1. orthorhombic BaCaCu (Cmcm): ML-DFT (r2SCAN) bulk modulus 16 GPa
2. Zn–Si–Ge–Ga–O glass (17 at.% Zn, 12.6 at.% Si, 6.7 at.% Ge, 3.2 at.% Ga and 60.5 at.% O): ML-r²SCAN+rVV10 (remark: a learned potential made the glass) formation energy -2.2 eV/atom